HfTh2Co3Ge3N3 [Cmmm] was studied in ML-r2SCAN, where its bulk modulus B_0 equals 162 GPa. Within ML-r²SCAN+rVV10, C24H24B2O6 [P-1] is found to have a bulk modulus B_0 of 13.4 GPa. Within ML-r²SCAN+rVV10, La8Cd3Bi3 [C2] is found to have a bulk modulus B_0 of 47.6 GPa. Within ML-r2SCAN, MgTi3MnSi3Te12 [C2] is found to have a bulk modulus B_0 of 27.0 GPa. Within ML-r2SCAN, Sc3NiPt2In3 [P-62m] is found to have a bulk modulus B_0 of 118 GPa. Ti3SeO5 [P3m1] was studied in ML-r2SCAN, where its bulk modulus B_0 equals 66 GPa. Within ML-r2SCAN, FeW2N3 [P-6m2] is found to have a bulk modulus B_0 of 320 GPa. Within ML-r2SCAN, BeGeAsP [I212121] is found to have a bulk modulus B_0 of 84 GPa. Ti3AuPt2 [P4/mmm] was studied in ML-r2SCAN, where its bulk modulus B_0 equals 184 GPa. Sc2HfTa2S [P4/nmm] was studied in ML-r²SCAN+rVV10, where its bulk modulus B_0 equals 109 GPa. Within ML-r²SCAN+U, Cu6Mn9O20 [Cm] is found to have a bulk modulus B_0 of 162 GPa. Mg2Ta2Lu3N8 [Cmcm] was studied in ML-r2SCAN, where its bulk modulus B_0 equals 183 GPa.